## orthorhombic GeTeSe$_4$ [Cmcm, #63]
ML-r2SCAN+rVV10 results
formation energy: -0.1 eV per atom

## Y5Si3 on ZnTe(110)
ML-r2SCAN results
interface energy: -0.7 J/m²